Output of a DFT surrogate for real and hypothetical materials.

- orthorhombic Sr$_{2}$Si(100)/tetragonal ZnGa$_{2}$S$_{4}$(100) heterojunction: ML-r²SCAN+rVV10 with HSE06 band edges valence offset (film less substrate) 2.5 eV
- Bi$_{2}$Ir$_{3}$Te (Cmcm): ML-r2SCAN meta-GGA shear modulus 48 GPa
- rhombohedral Pt$_{3}$Te$_{4}$(0001)/tetragonal Rb$_{2}$HgO$_{2}$(101), lattice match 3: ML-r²SCAN+rVV10 (remark: this method failed a lab check) work of separation 0.3 J/m²
- PdBBi2 (P6/mmm), neutral Bi vacancy, Bi-rich: ML-r²SCAN+rVV10 formation energy 1.1 eV
- CuMn5Sb (C2221): ML-r2SCAN meta-GGA predicted band gap 0.0 eV
- NbRh/AlN(000$\bar{1}$) contact: ML-r²SCAN with HSE06 band edges (remark: this method failed a lab check) electron barrier 2.2 eV
- Ru/β-Ga$_{2}$O$_{3}$(010) contact: ML-r2SCAN meta-GGA interface energy 2.9 J/m²
- Y$_{2}$ONBr (C2/m): ML-r2SCAN meta-GGA formation energy -2.7 eV per atom
- Al$_{2}$YLuO$_{6}$ (P2$_{1}$/m), neutral V$_{Lu}$, Lu-rich: ML-r2SCAN meta-GGA formation energy 14.3 eV
- Cd$_{0.125}$Mg$_{0.875}$Se/In$_{0.1875}$Al$_{0.8125}$As$_{0.375}$Sb$_{0.625}$ heterojunction, pseudomorphic on InAs$_{0.8125}$Sb$_{0.1875}$(110): ML-HSE06 with spin–orbit coupling (remark: this method failed a lab check) electron barrier from the first layer into the second 0.4 eV
- InNaF$_{3}$ (C2/m): ML-HSE06 hybrid DFT electronic permittivity 2.4
- Sr3MgAl12S32 (C2/m): ML-r²SCAN+U bulk modulus 37 GPa